Properties predicted by machine learning for real and hypothetical materials (not simulated directly)

At the ML-r²SCAN+rVV10 level, the potassium cesium yttrium iodide KCs2YI6 in R3 shows an E_form of -1.70 eV per atom.